Surrogate-model predictions

1. alpha-Al2O3, pair made of F substituting for O and P substituting for Al: surrogate hybrid DFT (HSE06) binding energy for neutral defects (energy cost of separating the pair) 2.94 eV
2. Cu (Fm-3m), B migration by the vacancy mechanism, fcc, on Cu's site, paired with a vacancy of Cu: estimated DFT (r2SCAN) migration barrier 0.84 eV
3. 4H-SiC, pair made of Ti substituting for Si and vanadium substituting for Si: estimated hybrid DFT (HSE06) (remark: shallow levels aren't counted) (0/+1) donor level above the valence band 1.06 eV
4. cubic diamond (C), pair made of a substitutional Ga dopant and a Cu interstitial defect: ML-estimated hybrid DFT (HSE06) (remark: shallow levels aren't counted) (0/+1) donor level above the valence band 0.31 eV
5. ZnS (F-43m, #216), I diffusing interstitially, zinc-blende, +3 charge state: ML-hybrid DFT (HSE06) migration barrier 1.23 eV
6. alpha-quartz SiO2 (P3221), P on Si's site next to interstitial Li: surrogate hybrid DFT (HSE06) binding energy for P(Si) (q = +1) + Li(i) (q = +1) → (P(Si)-Li(i)) (q = +2) (energy cost of separating the pair) -1.33 eV
7. wurtzite AlN (P6_3mc, #186), pair made of S substituting for N and Sn substituting for Al: ML-estimated hybrid DFT (HSE06) (remark: shallow levels aren't counted) acceptor ionization energy (−1/0) 5.41 eV
8. rutile SnO2 (P42/mnm), N on O's site next to P on O's site: ML-hybrid DFT (HSE06) binding energy for N(O) (q = 0) + P(O) (q = +4) → (N(O)-P(O)) (q = +4) (energy cost of separating the pair) 3.24 eV
9. GaAs (F-43m, #216), Re diffusing interstitially, zinc-blende, +1 charge state: ML-estimated DFT (r2SCAN) migration barrier 1.31 eV
10. ferroelectric orthorhombic HfO2, pair made of Y substituting for Hf and the Hf vacancy: ML-predicted hybrid DFT (HSE06) binding energy for neutral defects (energy cost of separating the pair) 0.88 eV
11. diamond-cubic Ge (Fd-3m, #227), pair made of a substitutional Br dopant and a C interstitial defect: surrogate hybrid DFT (HSE06) (remark: shallow levels aren't counted) acceptor ionization energy (−1/0) 0.66 eV
12. zinc-blende AlAs (F-43m), In on Al's site next to Te on As's site: ML-predicted hybrid DFT (HSE06) binding energy for In(Al) (q = 0) + Te(As) (q = +1) → (In(Al)-Te(As)) (q = +1) (energy cost of separating the pair) 0.04 eV